Properties predicted by machine learning for possibly hypothetical materials (not calculations).

When C2/m CuAl(001) on C2/m Zn2V2O7(111) is calculated with ML-r²SCAN+rVV10, the interface dipole potential step ΔV is -1.16 eV. When Ba3Ge2O7 (I4/mmm) (at 300 K) is calculated with ML-DFT (r2SCAN), the isochoric heat capacity per unit volume is 2.53 MJ/(m³ K). When orthorhombic scandium orthotantalate (Cmmm, no. 65) is calculated with ML-hybrid DFT (HSE06), the birefringence δ is 0.200. When La2HfO5 (Cmc21) is calculated with ML-DFT (r2SCAN), the maximum thickness-mode electromechanical coupling coefficient k_t² is 1.49 %. When Rb2Bi3 (Fmmm) is calculated with ML-r²SCAN+rVV10, the vibrational free energy F_vib at T = 100 K is -4.0 meV atom⁻¹. We ran ML-r²SCAN+rVV10 on hexagonal Bi5RuTb3 (P63/mcm, no. 193) (remark: 4f moments left out) and found that its spin polarisation of the current is -5 %. When trigonal AuRhPtMn (P-3, no. 147) is calculated with ML-DFT (r2SCAN), the elastic modulus is 174 GPa. When triclinic Li15H10BrFSe2S (P-1, no. 2) is calculated with ML-r²SCAN+rVV10, the predicted E_g (direct) is 3.21 eV. We ran ML-DFT (r2SCAN) on LuRe4B (P6/mmm) and found that its maximum magnetic moment on an individual atom is 0.189 μ_B. We ran ML-hybrid DFT (HSE06) on orthorhombic AgYSrTeS2 (Cmcm, no. 63) and found that its predicted E_g (direct) is 1.85 eV. When tetragonal TcLaO5 (I41/amd, no. 141) is calculated with ML-DFT (r2SCAN), the mass per unit volume is 4.12 g/cm3. When hexagonal PtCu7VAl7Ta8 (P-62m, no. 189) is calculated with ML-DFT (r2SCAN), the E_coh is 5.59 eV per atom. We ran ML-DFT (r2SCAN) on orthorhombic CdSi2Ag2Se4S2 (Pmn21, no. 31) and found that its largest longitudinal piezoelectric stress constant is 0.22 C/m². When orthorhombic ordered Al3.75Ga1.25Zn3Ni (Ibam, no. 72) is calculated with ML-DFT (r2SCAN), the elastic constant C12 is 61 GPa. We ran ML-r²SCAN+rVV10 on the Co(0001)/W2C(101) interface and found that its equilibrium interfacial distance d_0 is 1.68 Å. When Sm2Be7B3 (P6/mmm) is calculated with ML-DFT (r2SCAN), the atomic volume is 11.1 Å3/atom. When tetragonal Ir2HfSi2 (P4/nmm, no. 129) is calculated with ML-DFT (r2SCAN), the opaque-surface solar absorptance α_sol is 48.5 %. When orthorhombic MnAg2As3 (Fdd2, no. 43) is calculated with ML-DFT (r2SCAN), the hydrostatic bulk modulus is 63 GPa. When Mn2Pd5Zn (Pbam) is calculated with ML-DFT (r2SCAN), the energy change from FM to the most stable non-FM ordering is 27 meV per magnetic atom. When triclinic MgC3V5O16 (P1, no. 1) is calculated with ML-r²SCAN+U shifted to the HSE06 gap, the ideal solar conversion efficiency of a 0.5 micron thick PV cell without phonon-assisted absorption is 19.1 %. When OLa2Rh9 (R-3m) is calculated with ML-DFT (r2SCAN), the visible light transmittance of a 10 nm film is 18.7 %. We ran ML-DFT (r2SCAN) on tetragonal RhNi6Co (P4/mmm, no. 123) and found that its reflectivity at 633 nm is 69.9 %. We ran ML-DFT (r2SCAN) on tetragonal Ga10Ti2Sr5P5C3 (P-4m2, no. 115) and found that its interband contribution to ε_2 at 2 eV is 15.7. When orthorhombic V2CaRaO7(101) surface (Pnma, no. 62) is calculated with ML-DFT (r2SCAN), the predicted surface band gap is 2.55 eV.